Neural-network predictions for real and hypothetical materials (not calculations):

Calculations on V3Fe4Cu2Si2Ge (Cm) with ML-r²SCAN yield a R(550 nm) of 55.0 %.

With ML-r2SCAN+rVV10, we obtain for BaTiGeP (P4/nmm) a R(550 nm) of 35.6 %.